Surrogate-model predictions for materials that may not exist (not first-principles results):

ML-r2SCAN run on Ca4Y4In5Co4Cu (space group I4mm) finished: resistivity at 300 K = 74 μΩ cm
ML-r2SCAN run on TbSnAl (space group P-6m2, hexagonal) finished: resistivity at 300 K = 27 μΩ cm
ML-r2SCAN run on Nb3Cr2In (space group Pmma) finished: resistivity at 300 K = 72 μΩ cm
ML-r2SCAN run on GdFeB4 (space group P1) finished: resistivity at 300 K = 63 μΩ cm
ML-r2SCAN run on HoNiV2 (space group Cmcm, orthorhombic) finished: resistivity at 300 K = 70 μΩ cm
ML-r2SCAN run on BaCaTi4Be6Si4 (space group P1) finished: resistivity at 300 K = 60 μΩ cm
ML-PBEsol+SOC run on Fe2AlSi2 (space group P-3m1) finished: resistivity at 300 K = 22 μΩ cm
ML-r2SCAN run on PdPbBi (space group I4mm, tetragonal) finished: resistivity at 300 K = 29 μΩ cm